Formula  Symmetry  System  Theory  Remark  Result
CuLaTeS  P2_1/c  -  ML-r²SCAN+rVV10  without LO-TO splitting  highest Γ-point phonon frequency 287 cm-1
WCs3N3  C2/m  -  ML-DFT (r2SCAN)  -  estimated energy band gap 2.0 eV
Si2Ni5Sn10Sb3  I-42d  (213) surface plane  an ML model of the study of adsorption in HSE06 (starting from r²SCAN's structures)  -  oxygen adsorption energy calculated with the HSE06 hybrid functional -0.2 eV
monolayer BiOI/Ag(100) interface  -  -  ML-r²SCAN+rVV10  -  unrelaxed work of separation W_sep 0.5 J/m²
amorphous B18Te52S30 (at.%)  -  -  ML-DFT (r2SCAN)  a learned potential made the glass  static relative permittivity εr 19
ordered Rb1.5Na0.5AuP  Pm  temperature: 300  ML-r²SCAN+rVV10  -  isotopically pure average lattice thermal conductivity at room temperature (r2SCAN, BTE) 0.8 W m⁻¹ K⁻¹
ordered CuGa0.5Al0.5O2  P-3m1  Ge incorporated on the Al sublattice  ML-r²SCAN with HSE06 band edges  further charges may be stable  donor level (+1/0) above Ev 2.6 eV
Na3Ho6MnBi8  C2  -  ML-r²SCAN+rVV10  -  formation energy per atom -0.8 eV per atom
Ni6Mn3Hf3CN2  P2_1/c  -  ML-DFT (r2SCAN)  -  plasma frequency ωp 1.7 eV
Sr5YAu3H18  Pm  -  ML-hybrid DFT (HSE06)  -  estimated energy band gap 1.7 eV
CaTi3O  Cmcm  -  ML-DFT (r2SCAN)  -  bulk modulus K 80 GPa
SiAsSe  P2/m  -  ML-r²SCAN+rVV10  -  formation energy per atom -0.3 eV per atom